Rough figures, taken from calculations and perturbed at random

compound	symmetry	system	method	remark	result
zinc-blende GaAs	-	vacant As site in the first coordination shell of substitutional Sn on the Ga site	approximate HSE06	Sn_Ga–v_As can rearrange into a lower defect; v_As can rearrange into a lower defect	pair binding energy at total charge +2 0.51 eV
diamond cubic Si	Fd-3m	tellurium atom occupying a silicon site next to zinc on the silicon site	approximate HSE06	-	equilibrium binding energy at the valence band's top 1.53 eV
polar orthorhombic HfO2	-	Zr at a site normally held by Hf immediately neighbouring Zr at a site normally held by Hf	approximate HSE06	-	charge-neutral pair binding energy 0.29 eV
α-quartz SiO2	-	carbon in place of one silicon atom beside boron replacing a silicon atom	approximate HSE06	-	energy released by the reaction B_Si(0) + C_Si(0) → B_Si–C_Si(0) 0.95 eV